Crystal; Symmetry; System; Method; Remark; Result
CuScSiSe4; I-4; -; ML-r²SCAN, quasi-harmonic to first order; -; mean linear thermal expansion at 300 K by r2SCAN 8.9 10⁻⁶/K
platinum containing dissolved bismuth at 850 kelvin; -; -; ML-DFT (r2SCAN); -; free energy of segregation to grain boundaries -0.66 eV
RuO(PO4); C2/c; -; ML-DFT (r2SCAN); -; electronic permittivity 9.4
SrRe2O8 (strontium perrhenate); No. 164; -; ML-r²SCAN+rVV10; -; bulk modulus 23.8 GPa
melt-quenched amorphous La0.49Ti0.31Nb0.11Si0.09O1.81; -; -; ML-DFT (r2SCAN); a learned potential made the glass; static dielectric constant 22.2
Sr7Zr2Ga2SiO16; P41; -; ML-r²SCAN+U; without LO-TO splitting; highest zone-center phonon 900 cm-1
LaCoRhGa2 (112); No. 129; -; ML-RPBE; -; adsorption energy of H by RPBE -0.63 eV
film of trigonal AlPO4(0001) on cubic InAs(100); -; -; ML-r²SCAN+rVV10 with HSE06 band edges; -; valence offset (film less substrate) -3.89 eV
amorphous Co39Ni19Nb28Si14; -; -; ML-DFT (r2SCAN); a learned potential made the glass; formation energy -0.15 eV/atom
LiMgBiTe3; No. 62; -; ML-DFT (r2SCAN); -; electronic permittivity 10.5
MoNi14Ga (110); No. 123; -; ML-RPBE; -; adsorption energy of C by RPBE 1.56 eV
Cs3Pa3As2P4 (0001); No. 164; -; ML-r²SCAN+rVV10; -; ionization potential 1.52 eV
Ba3NbO6 (001); No. 1; from the bulk band edges; ML-DFT (r2SCAN); -; ionization potential 3.43 eV
Mg3ZrSnRuPt4; R3; (10-11) surface; ML-RPBE; -; adsorption energy of OH by RPBE -0.95 eV
Im-3m Cr(100) on Amm2 BaTiO3(100); -; -; ML-r²SCAN+rVV10 with HSE06 band edges; this method failed a lab check; electron barrier 0.39 eV
CaLaFeHfO6; No. 7; -; ML-HSE06, on the structure from r²SCAN+U; -; electronic permittivity 4.50